ML-r²SCAN+rVV10 gives the Hf(0001)/α-MoB-type MoB(110) interface (remark: this method failed a lab check) a work of separation of 4.53 J/m2.